* TiN(001) coating on scheelite-structured CaMoO4(001): ML-r2SCAN+rVV10 with HSE06 band edges n-type SBH 0.3 eV